Estimates, from a fitted model

# ML-estimated cell parameter a [Å]; ML-estimated total thermal conductivity [W/m·K]; ML-estimated bulk modulus [GPa]; ML-estimated coefficient of thermal expansion [10⁻⁶/K]
Hf₄FeCo [F4̄3m, no. 216]: 7.69 4.09 125 10
YNbNi₁₁ [I4/mmm, no. 139]: 7.38 20.0 179 11
CaNdMgNbO₆ [I4̄, no. 82]: 6.088 2.11 145 10
LiIn₂AgTe₄ [I4̄2d, no. 122]: 6.41 1.27 31.4 9
Ba₃In₂V₆H₆O₁₈ [R3̄, no. 148]: 5.547 2.28 86 11
PrBiSe₂O [P4/nmm, no. 129]: 4.125 1.41 63 15
BiRhSe [P2₁3, no. 198]: 6.296 3.74 117 10
Zn₃Sb [Pm3̄m, no. 221]: 4.616 37.0 52 22
Cu₀.₄Li₀.₆GaTe₂ [I4̄2d, no. 122]: 6.231 2.57 38.1 11
W₀.₉₆Nb₀.₀₄Se₂ [P6₃/mmc, no. 194]: 3.251 25.3 50 8
BaEuMgFeO₅ [P4mm, no. 99]: 3.981 3.76 114 10
Rh₂Al₂Sm [I4/mmm, no. 139]: 4.186 28.8 122 10
YbZr₃F₁₅ [R3m, no. 160]: 9.29 2.14 56 11
AsIrC₂O₂F₆ [P4̄n2, no. 118]: 11.89 1.50 11.4 26
MnBa2O4 [P-421c]: 6.99 1.48 86 13
Mn0.17Fe0.83Al2O4 [Fd-3m]: 8.29 6.9 206 5.4